Estimated by a model fitted to DFT

the Pm-3m CsPbBr3(110)/Cmc2_1 Sr2Nb2O7(010) interface was studied in ML-r2SCAN+rVV10, where its W_sep equals 0.42 J m⁻².
Within ML-r2SCAN+rVV10, the Pnma AlO2H(100)/I4_1/amd TaBO4(110) interface is found to have a W_sep of 1.04 J m⁻².
Within ML-r2SCAN+rVV10, the I4/mmm SrGa4(101)/Fm-3m GdSb(100) interface is found to have a W_sep of 1.31 J m⁻².
the P-3m1 SrMg2Bi2(0001)/Pnna BiNbO4(010) interface was studied in ML-r2SCAN+rVV10, where its W_sep equals 0.97 J m⁻².
Within ML-r2SCAN+rVV10, the Pmmn Cu3Al(100)/Cmcm YGe(001) interface is found to have a W_sep of 2.08 J m⁻².
Within ML-r2SCAN+rVV10, P4/mmm NbIr(110) on Pbam Y4C5(110) is found to have a W_sep of 3.05 J m⁻².
I-43d Y2C3(100) on Pnma SrSnO3(010) was studied in ML-r2SCAN+rVV10 (remark: this method failed a lab check: work of separation), where its W_sep equals 3.11 J m⁻².
Within ML-r2SCAN+rVV10, the P6_3/mmc Tm(10-10)/C2/m Nb6C5(11-1) interface is found to have a W_sep of 3.76 J m⁻².
Within ML-r2SCAN+rVV10, Fm-3m LaTe(100) on I4/mmm Li2CN2(101) (remark: this method failed a lab check: work of separation) is found to have a W_sep of 0.6 J m⁻².
Within ML-r2SCAN+rVV10, Pnnm CrB4(100) on I4/mmm Sr2ZnN2(001) (remark: this method failed a lab check: work of separation) is found to have a W_sep of 2.59 J m⁻².
the Fd-3m LaNi2(110)/P4_2/mnm RuO2(110) interface was studied in ML-r2SCAN+rVV10, where its W_sep equals 3.7 J m⁻².
Within ML-r2SCAN+rVV10, the P-3m1 Ta2C(0001)/Fd-3m Si(100) interface (remark: this method failed a lab check: work of separation) is found to have a W_sep of 4.03 J m⁻².